Predictions of a model fitted to DFT for materials that may not exist (not calculations).

| crystal | symmetry | method | bulk modulus [GPa] |
|---|---|---|---|
| Bi6ZnP2O14F2 | C2/c | ML-r2SCAN | 64 |
| Ni5 Zn3 | Cmmm | ML-r2SCAN | 181 |